Ba$_4$Ce$_2$In$_2$Te$_5$Se$_5$ [Cmc2$_1$, orthorhombic], (010) surface, from the bulk band edges by ML-r²SCAN+rVV10 => ionization potential 4.59 eV
SrAg2GeS4 [Pna21], (110) surface, from the bulk band edges by ML-HSE06 hybrid DFT => ionization potential 5.41 eV
CeHo$_3$S$_6$ [P2$_1$/m, monoclinic], (001) surface, from the bulk band edges by ML-r2SCAN meta-GGA (remark: 4f levels left out) => ionization potential 4.38 eV
Ba$_3$SnO$_5$ [C2, monoclinic], (001) surface, from the bulk band edges by ML-HSE06 hybrid DFT => ionization potential 3.78 eV
K4MgU3N8 [R-3m], (0001) surface, from the bulk band edges by ML-r2SCAN meta-GGA => ionization potential 1.72 eV
Bi2Pt2O7 [Fd-3m], (100) surface, from the bulk band edges by ML-r2SCAN meta-GGA => ionization potential 4.56 eV
Ge$_7$SiO$_{16}$ [Cmmm, orthorhombic], (131) surface, from the bulk band edges by ML-HSE06 hybrid DFT => ionization potential 9.21 eV
SrMg$_2$Te$_2$ [P$\bar{3}$m1, trigonal], (0001) surface, from the bulk band edges by ML-r²SCAN+rVV10 => ionization potential 3.70 eV
C$_{13}$H$_{18}$BrNO$_2$ [P2$_1$, monoclinic], (10$\bar{2}$) surface, from the bulk band edges by ML-HSE06 hybrid DFT => ionization potential 6.02 eV
Hg2GeO4 [Fddd], (100) surface, from the bulk band edges by ML-HSE06 hybrid DFT => ionization potential 7.78 eV
Ba$_2$ZrS$_4$ [C2/c, monoclinic], (111) surface, from the bulk band edges by ML-r²SCAN+rVV10 => ionization potential 4.70 eV
Ca$_3$Fe$_2$O$_5$ [Immm, orthorhombic], (132) surface, from the bulk band edges by ML-r²SCAN+U => ionization potential 3.59 eV